Nb$_{2}$IrAu intermetallic in No. 123 / ML-r²SCAN / predicted band gap 0.00 eV
Sr$_{2}$Pd(SeO$_{4}$)$_{2}$ in No. 12 / ML-r²SCAN / predicted band gap 2.10 eV
molybdenum ditelluride in No. 194, Mo interstitial (Mo$_\text{i}$) / ML-HSE (remark: further charges may be stable) / transition level above valence band (0/-1) 1.04 eV
interface between Cu$_{3}$Au(111) and SiO$_{2}$(0001) (quartz structure) / ML-r²SCAN+rVV10 (remark: this method failed a lab check) / work of separation 0.32 J/m²
Mg3SeS2 in Cc / ML-r²SCAN+rVV10 (remark: without LO-TO splitting) / top optical phonon 355 cm⁻¹
BaSrCa4Ru8Si8 in P4/mmm / ML-r²SCAN / bulk modulus 61 GPa
La$_{3}$Ir$_{5}$Ti$_{2}$ intermetallic in No. 127 / ML-r²SCAN / energy of formation -0.80 eV per atom
Ca$_{3}$Cu$_{3}$In$_{2}$ intermetallic in No. 63 / ML-r²SCAN / predicted band gap 0.00 eV
largely disordered BeZr/HfO$_{2}$ interface, interfacial oxygen 4.5 nm⁻² / ML-r²SCAN (remark: a learned potential made the glass; this method failed a lab check) / effective work function 3.55 eV
C$_{9}$H$_{8}$Br$_{2}$O$_{3}$ in No. 4 / ML-r²SCANh / static permittivity 3.98
Fm-3m PbSe(100) on Immm CsS(011) / ML-r²SCAN+rVV10 (remark: this method failed a lab check) / work of separation 0.30 J/m²
amorphous Ge70B16Ca14 oxide / ML-r²SCAN (remark: a learned potential made the glass) / static dielectric constant 7.18
zirconium vanadium telluride (ZrV$_{2}$Te$_{4}$) in No. 12, (001) surface plane / ML-r²SCAN / adsorption energy of NH2 by r2SCAN -0.34 eV
Ca$_{3}$LaSi$_{7}$Sb$_{4}$ in No. 148, (11$\bar{2}$0) surface plane / ML-r²SCAN / surface energy 0.60 J/m²
Rh$_{3}$Cu intermetallic in No. 221 / ML-r²SCAN / energy of formation 0.06 eV per atom
SrSb$_{2}$W$_{2}$O$_{2}$F$_{20}$ in No. 2 / ML-r²SCAN and r²SCAN+rVV10 / static permittivity 5.45
magnesium orthovanadate in No. 166, substitutional Mo on the vanadium site (Mo$_\text{V}$) / ML-r²SCAN with HSE06 band edges (remark: further charges may be stable) / transition level above valence band (+1/0) 3.98 eV
Ba2Sn3O8 in P63mc, F on O's site / ML-HSE (remark: further charges may be stable) / transition level above valence band (+1/0) 3.51 eV
Li$_{2}$Ba$_{4}$OF$_{8}$ in No. 25 / ML-r²SCAN / hole mass 4.6 m_e
BaMn3Te4 in Cmmm / ML-r²SCAN+rVV10 / energy of formation -0.88 eV per atom
CuZn(110) on Sc2Si2O7(110) (thortveitite structure) / ML-r²SCAN+rVV10 with HSE06 band edges / electron barrier 1.94 eV
La$_{2}$Ce$_{2}$AgICl$_{2}$ in No. 160, (11$\bar{2}$0) surface plane / ML-r²SCAN / surface energy 0.58 J/m²
SrGa in Cmcm, Sr and Ga on each other's sites, charge: 0 / ML-r²SCAN / energy to exchange two nearby atoms 2.74 eV
B$_{0.5}$Sc$_{0.5}$O$_{1.09}$N$_{0.27}$–1L-MoTe$_{2}$ interface / ML-r²SCAN with hybrid band edges (remark: a learned potential made the glass; this method failed a lab check) / electron barrier 2.08 eV